Estimates for ideal, clean interfaces

- SrN2O6 (110) on a NdRhO3 (100) substrate: estimated r2SCAN+rVV10 separation work 0.93 J/m²
- I41/amd TbPO4(100) on I41/amd ZrSiO4(100): estimated r2SCAN+rVV10 separation work 2.1 J/m²
- F-43m CuCl(110) on F-43m ZnS(100): estimated r2SCAN+rVV10 separation work 0.76 J/m²
- Zr3Te (110) on a Mg (0001) substrate: estimated r2SCAN+rVV10 separation work 2.33 J/m²
- Co2MnGe (100) on a ZrN (100) substrate: estimated r2SCAN+rVV10 separation work 3.12 J/m²
- TmAu (100) on a NiAs (10-11) substrate: estimated r2SCAN+rVV10 separation work 3.33 J/m²
- Pm-3m CoGa(110) on F-43m VFeSb(110): estimated r2SCAN+rVV10 (remark: this method failed a lab check: work of separation) separation work 3.8 J/m²
- V3Si (100) on a Li2AgSb (100) substrate: estimated r2SCAN+rVV10 (remark: this method failed a lab check: work of separation) separation work 2.25 J/m²
- YScO3 (100) on a NaMgF3 (001) substrate: estimated r2SCAN+rVV10 separation work 2.15 J/m²
- P4/mmm MnPd(101) on P63/mmc Lu(10-11): estimated r2SCAN+rVV10 separation work 3.4 J/m²
- Ni2Ge (100) on a LiPb (01-12) substrate: estimated r2SCAN+rVV10 separation work 1.62 J/m²
- MoSi2 (001) on a cubic CdSe (110) substrate: estimated r2SCAN+rVV10 (remark: this method failed a lab check: work of separation) separation work 0.92 J/m²
- P212121 BaSiO3(001) on F-43m BAs(110): estimated r2SCAN+rVV10 separation work 0.48 J/m²
- TiO2-terminated SrTiO3 (001) (cubic perovskite type)/Hf (0001) interface: estimated r2SCAN+rVV10 (remark: this method failed a lab check: a work of adhesion's change between two substrates) ideal work of separation (W_sep) 2.84 J/m²
- Fm-3m Ag(110) on Fm-3m PrH2(110): estimated r2SCAN+rVV10 separation work 1.65 J/m²
- Bi (0001) on a PbBr2 (001) substrate: estimated r2SCAN+rVV10 (remark: this method failed a lab check: work of separation) separation work 0.33 J/m²
- CuAl2 (211) on a HfSi2 (010) substrate: estimated r2SCAN+rVV10 separation work 3.23 J/m²
- PtIn2 (111) on a SmSI (0001) substrate: estimated r2SCAN+rVV10 (remark: this method failed a lab check: work of separation) separation work 0.38 J/m²
- Fd-3m Bi2Ru2O7(100) on Fm-3m Cu(110): estimated r2SCAN+rVV10 separation work 2.02 J/m²
- Pb (111) on a Hf2Ge (112) substrate: estimated r2SCAN+rVV10 separation work 2.1 J/m²
- P4/nmm ZrSiSe(001) on I4/mmm In(001): estimated r2SCAN+rVV10 separation work 0.49 J/m²
- Sr2NI (0001) on a cubic HfO2 (111) substrate: estimated r2SCAN+rVV10 separation work 0.19 J/m²
- Fm-3m RbCl(100) on P212121 BaGeO3(001): estimated r2SCAN+rVV10 separation work 0.55 J/m²
- P-6m2 WC(10-10) on P4/nmm LaOF(100): estimated r2SCAN+rVV10 (remark: this method failed a lab check: work of separation) separation work 0.93 J/m²
- cubic LaAlO3 (100) on a ZnAs (100) substrate: estimated r2SCAN+rVV10 separation work 1.29 J/m²
- W5Si3 (110) on a Mo3Ge (110) substrate: estimated r2SCAN+rVV10 separation work 5.38 J/m²
- V2O5 (001) on a BeS (111)B substrate: estimated r2SCAN+rVV10 separation work 0.89 J/m²
- ScAl3N4 (010) [wurtzite (11-20)] on a Ba5Ta4O15 (0001) substrate: estimated r2SCAN+rVV10 separation work 0.95 J/m²
- Fm-3m Al(100) on Fm-3m Cu(110): estimated r2SCAN+rVV10 separation work 3.16 J/m²
- InP (110) on a Cu2SiS3 (010) substrate: estimated r2SCAN+rVV10 separation work 0.54 J/m²
- Cu (110) on an Al (110) substrate: estimated r2SCAN+rVV10 separation work 3.12 J/m²
- P4/mmm TiAlN2(110) [rock salt (100)] on Pm-3n Mo3Si(110): estimated r2SCAN+rVV10 separation work 2.68 J/m²